Predictions of a model fitted to DFT for possibly hypothetical materials (not simulated directly):

[ML-DFT-r2SCAN] AgCsO16Ta8 in Pm, monoclinic: predicted band gap = 0.00 eV
[ML-r2SCAN with HSE06's shift] amorphous La23.9Nb10Si1.8O64.3 (remark: a learned potential made the glass; this method failed a lab check): predicted Tauc gap = 4.72 eV
[ML-DFT-r2SCAN] Ag6BaSi in R-3m, rhombohedral: plasma frequency = 4.25 eV
[ML-DFT-r2SCAN] Be6Co5(112) surface in Immm, orthorhombic: surface energy = 2.64 J/m²